# Surrogate-model predictions for real and hypothetical materials

With ML-r2SCAN+rVV10, we obtain for a Cs2IS2Zn(101) slab in P21, No. 4 an ionization potential (IP) of 4.07 eV.
With ML-r2SCAN meta-GGA, we obtain for Sn2AgCu3Al2 in P3m1 a plasma frequency of 6.23 eV.
With ML-r2SCAN meta-GGA, we obtain for a-Si0.73Na0.17P0.07Ba0.03O1.75 (remark: a learned potential made the glass) a DC dielectric constant of 4.96.
Calculations on a Sr0.5Ba0.5HfO3/SrHfO3 heterostructure, (001) orientation, at the in-plane lattice constant of LaInO3 with an ML model of a dielectric-dependent hybrid + SOC (remark: this method failed a lab check) yield a conduction band offset ΔEc (positive if lower in the first layer) of 0.34 eV.